Output of a DFT surrogate for materials that may not exist (not simulated directly).

When magnesium titanium oxide (Mg2Ti3O8) (C2/m) (at 300 K) is calculated with ML-DFT-r2SCAN, the κL (isotopically pure) is 5.1 W/m·K. When the (112) surface of La3InS6 (I41md) is calculated with ML-DFT-r2SCAN, the VBM depth below vacuum is 5.65 eV.